Values estimated by a neural network for known or invented materials.

crystal, space group, method, remark, result
trigonal PbReCl6, No. 163, ML-r2SCAN+U, -, electron effective mass 8.8 m0
monoclinic Ca2CoNbO6(0 0 1) surface, No. 14, ML-r2SCAN, -, surface energy σ 1.48 J m-2
"La0.5Bi0.5Al0.5Lu0.5O3/AgTaxSb1−xO3 (x = 0.25), strained to SrTiO3 (001)", -, an ML model of a dielectric-dependent hybrid + SOC, this method failed a lab check, valence-band offset (La0.5Bi0.5Al0.5Lu0.5O3 minus AgTa0.25Sb0.75O3) 0.47 eV
trigonal TiCO3, No. 147, "ML-r2SCAN, quasi-harmonic to first order", -, r²SCAN orientation-averaged coefficient of linear thermal expansion at 300 K 8.3 ×10⁻⁶ K⁻¹